Machine-learning estimates for materials that may not exist

| Crystal | Symmetry | Functional | ΔE to next CB [eV] |
|---|---|---|---|
| Ca2MgGe3Te3S3 | C2/m | ML-r2SCAN+rVV10 | 0.43 |
| C$_6$H$_8$N$_2$O$_4$ | P2$_1$/c | ML-r2SCAN+rVV10 | 0.00 |
| Fr$_5$Cs$_5$Re$_2$O$_{12}$ | Pa$\bar{3}$ | ML-r2SCAN | 0.08 |
| Ba$_6$Te$_3$Se$_2$S | C2/m | ML-r2SCAN+rVV10 | 0.33 |
| Zr$_3$Pd$_3$As$_4$ | I$\bar{4}$3d | ML-r2SCAN | 0.00 |
| Li$_5$TaO$_5$ | C2/m | ML-r2SCAN | 0.36 |
| GdAs$_3$O$_9$ | Cc | ML-r2SCAN | 1.09 |
| BaPbSiO4 | P21/m | ML-r2SCAN | 0.24 |
| SrMg$_3$RuOF$_{10}$ | Cc | ML-r2SCAN | 0.04 |
| Rb$_3$NaPbO$_4$ | P2$_1$/c | ML-r2SCAN | 0.75 |
| LaAuSe$_2$ | Pmn2$_1$ | ML-r2SCAN+rVV10 | 0.23 |
| Cs2AsOF5 | I4mm | ML-r2SCAN | 3.25 |
| CsDyZnTe$_3$ | Cmcm | ML-r2SCAN+rVV10 | 0.19 |
| Ca$_{13}$H$_{18}$N$_2$O$_6$ | P$\bar{1}$ | ML-r2SCAN+rVV10 | 0.11 |
| RaCaSiO4 | Pnma | ML-r2SCAN | 0.75 |
| BeZn$_3$Cd$_3$TeS$_6$ | P31c | ML-r2SCAN | 0.91 |
| Li$_2$CdGeBa$_2$S$_2$ | C2 | ML-r2SCAN | 0.71 |
| NaAgHgBr$_4$ | Imma | ML-r2SCAN+rVV10 | 1.10 |
| Ba$_2$Bi$_2$O$_5$ | P2$_1$/c | ML-r2SCAN | 0.29 |
| SrZn$_8$As$_6$ | R$\bar{3}$ | ML-r2SCAN+rVV10 | 0.37 |
| NaRbPtF6 | P-31c | ML-r2SCAN | 0.00 |
| C$_{10}$H$_8$Cl$_2$CdN$_2$ | C2/c | ML-r2SCAN+rVV10 | 0.01 |
| Rb$_3$Sc(BTe$_3$)$_2$ | Fddd | ML-r2SCAN | 0.10 |
| Rb$_4$CaMg$_3$F$_{12}$ | Im$\bar{3}$m | ML-r2SCAN | 1.74 |
| FrBeCl3 | C2/m | ML-r2SCAN+rVV10 | 0.82 |
| Li7H8BrNO3S | C2 | ML-r2SCAN+rVV10 | 1.39 |
| Cs$_2$KSbSe$_4$ | I$\bar{4}$2m | ML-r2SCAN+rVV10 | 1.24 |
| K$_3$SbSe$_3$ | P2$_1$3 | ML-r2SCAN | 0.00 |
| CsAg$_5$F$_6$ | C2/m | ML-r2SCAN | 3.69 |
| Rb$_2$KHoAs$_2$ | Ibam | ML-r2SCAN+rVV10 | 0.64 |
| Ra$_3$Lu$_2$O$_6$ | I4/mmm | ML-r2SCAN | 0.98 |
| AlGeO$_6$Ta | P4$_2$nm | ML-r2SCAN | 0.86 |